compound; symmetry; theory; remark; result
tetragonal Ta7InSe2; I-4m2; ML-r2SCAN; -; bulk modulus 103 GPa
stack with a mixed oxide of arsenic (75%) and promethium (25%) between amorphous SiO2 and amorphous HfO2; -; ML-r2SCAN; "a learned potential made the glass; this method failed a lab check; the HfO2 is largely crystalline"; threshold shift -0.429 V